Q: What does ML-r²SCAN+D3 give for non-crystalline Te-Se-Sb-Si-Ge (26 at.% Se, 15 at.% Sb, 15 at.% Si and 10 at.% Ge, balance Te) (remark: a learned potential made the glass)?
A: The per-atom formation energy is -0.10 eV/atom.

Q: What does ML-r2SCAN give for Y6SbSe5 (P-31m)?
A: The estimated VBM–CBM gap is 0.00 eV.

Q: What does ML-r²SCAN+rVV10 with HSE06 band edges give for P-43m Cu<sub>3</sub>NbS<sub>4</sub>(100) with a Fm-3m MgSe(100) overlayer, lattice match 2?
A: The VBO (MgSe − Cu<sub>3</sub>NbS<sub>4</sub>) is 0.46 eV.

Task: estimate the ML-r2SCAN result for Ta<sub>2</sub>Rh (No. 227).
Answer: rigidity modulus 86 GPa